# Properties predicted by machine learning for known or invented materials (not simulated directly)

We ran ML-DFT (r2SCAN) on Ti5Si3C [P6_3/mcm] and found that its optical reflectivity R at 550 nm is 51 %.

We ran ML-DFT (r2SCAN) on ZrPd2Pt2 [P-43m] and found that its optical reflectivity R at 550 nm is 56 %.

When Sr4NiSb3 [Pmm2] is calculated with ML-DFT (r2SCAN), the optical reflectivity R at 550 nm is 35 %.

We ran ML-DFT (r2SCAN) on Mn2NiPt [P4/mmm] and found that its optical reflectivity R at 550 nm is 63 %.